Learned estimates of DFT results for possibly hypothetical materials

## a-Tb₀.₇Ti₀.₃O₁.₆₅/1L WSe₂ gate stack
ML-r2SCAN with hybrid band edges results
remark: a learned potential made the glass; this method failed a lab check; 4f levels left out
electron barrier: 2.1 eV

## amorphous Dy0.8Pb0.2O1.4 on GaN
ML-r2SCAN with hybrid band edges results
remark: a learned potential made the glass; this method failed a lab check; 4f levels left out
electron barrier: 0.8 eV

## a-Si₀.₉La₀.₁O₁.₄₂N₀.₃₅/Si gate stack
ML-r2SCAN with hybrid band edges results
remark: a learned potential made the glass; this method failed a lab check
electron barrier: 2.5 eV

## a-Ta₀.₈Si₀.₂O₂.₀₆Zr₀.₂₃/4H-SiC gate stack
ML-r2SCAN with hybrid band edges results
remark: a learned potential made the glass; this method failed a lab check
electron barrier: 0.4 eV